In place of calculations or measurements, all entries below give a machine-learned model's estimate of what the named method would yield. Some random noise has been added.

Within the surrogate HSE approximation, the binding energy (neutral defects, energy released on pairing) for the zirconium-copper pair (Zr$_{i}$–Cu$_{Si}$) in diamond cubic elemental silicon (No. 227) takes the value 2.6 eV.
As for a vacancy decorated with one Al and two Mg on adjacent substitutional sites in germanium (Ge) (remark: all defects neutral), the total cluster binding energy with surrogate HSE comes out at 2.69 eV.
For the dopant segregation energy (best interface site relative to the semiconductor interior, negative if the interface is preferred) of an interstitial zinc atom located at the Si(100)/ZrGe (FeB type) boundary (remark: an idealized interface), surrogate r²SCAN yields -3.1 eV.
For the relaxed work of adhesion of the Mo(110)/Sr-terminated orthorhombic perovskite-structured SrZrO3(101) interface after the addition of sulfur at 1 monolayer coverage (remark: this method failed a lab check: a work of adhesion's change between two substrates), surrogate r²SCAN+rVV10 yields about 0.6 J/m2.
For the Mn_i defect held at a monovacancy with one P substituted in its first shell in diamond-cubic Ge (Fd-3m) (remark: all defects neutral), the surrogate HSE stepwise interstitial binding energy is 4.1 eV.
At the surrogate HSE level, the pair dissociation energy (energy needed to split the neutral pair into isolated neutral defects) for an added sodium atom on top of the layer directly beside the molybdenum adatom in ML MoTe2 is 1.03 eV.
Checked the surrogate r²SCAN+rVV10 relaxed separation work for the Pb(001)/anti-rutile-structured Ti2N(111) junction incorporating boron at a coverage of 1.38 ML (remark: this method has passed no lab check, and failed one on pairs that react) and got 0.64 J/m2.
In the surrogate r²SCAN description of aluminum occupying one Ge site at the interface that Ge(111) forms with TiAl (remark: an idealized interface), the segregation energy (energy change on moving the dopant from inside the semiconductor to its most stable interface site) is -0.7 eV.
The predicted pair binding energy for neutral pair from neutral constituents (positive if bound) for a vacancy–Ta defect pair (VAl–TaAl) in AlAs, using surrogate HSE, is 2.05 eV.
For the carbon interstitial at the interface between CaSi and Ge(100) (remark: an idealized interface), we find the surrogate r²SCAN segregation energy per dopant atom to be -2.3 eV.
The value we adopt for the surrogate HSE binding energy (positive if they attract) (between neutral defects) of a vacancy of Si next to Pd on Zr's site in ZrSiO4 (I41/amd) is about 2.2 eV.
